{"compound": "V2Re6N", "space_group": "Cmcm, #63", "system": "(310) surface plane", "method": "ML-r2SCAN meta-GGA", "electron work function [eV]": 4.71}
{"compound": "YTlF4", "space_group": "C2/c, #15", "method": "ML-r2SCAN meta-GGA", "ΔE_f [eV/atom]": -3.61}
{"compound": "RbCs4F5", "space_group": "I4/m, #87", "method": "ML-r2SCAN meta-GGA", "electron effective mass [m_e]": 0.45}
{"compound": "NaMgF3 (010)/AlGaN2 (100) [wurtzite (11-20)] junction", "method": "ML-r2SCAN+rVV10 with HSE06 band edges", "valence band offset ΔE_v (positive if lower in AlGaN2) [eV]": -4.42}
{"compound": "Hf3La4O12", "space_group": "R-3, #148", "system": "substitutional tellurium on the oxygen site (Te_O), at the allowed chemical potentials that minimize its formation energy", "method": "ML-r2SCAN with HSE06 band edges", "remark": "further charges may be stable", "formation energy for E_F in the middle of the band gap [eV]": 3.05}
{"compound": "ScCa3P3", "space_group": "Cmcm, #63", "system": "evaluated at temperature T = 300 K", "method": "ML-r2SCAN meta-GGA", "lattice thermal conductivity without isotope scattering [W/m-K]": 3.11}
{"compound": "Si0.47La0.41Al0.12O1.735 glass", "method": "ML-HSE06 hybrid DFT", "remark": "a learned potential made the glass", "predicted electronic band gap taking tail states into account [eV]": 5.72}
{"compound": "LaCu3W4O12", "space_group": "R3m", "system": "(11-20) surface", "method": "an ML model of the study of adsorption in HSE06 (starting from r2SCAN's structures)", "adsorption energy E_ads of OH calculated with the HSE06 hybrid functional [eV]": -1.34}
{"compound": "HoN3O9", "space_group": "P2_1/c, #14", "method": "ML-r2SCAN+rVV10", "effective mass of holes [m_e]": 12.8}
{"compound": "HgCdS (Hg fraction 0.6875)/In0.875Al0.0625Ga0.0625As on GaAs(110)", "method": "ML-HSE06 with spin–orbit coupling", "remark": "this method failed a lab check", "valence band offset ΔE_v (positive if lower in In0.875Al0.0625Ga0.0625As) [eV]": -0.87}
{"compound": "CaSr2", "space_group": "Immm, #71", "method": "ML-r2SCAN meta-GGA", "unscreened plasma frequency [eV]": 2.87}
{"compound": "CrHgF4", "space_group": "I4/mcm, #140", "system": "evaluated at temperature T = 300 K", "method": "ML-r2SCAN+U", "lattice thermal conductivity without isotope scattering [W/m-K]": 1.83}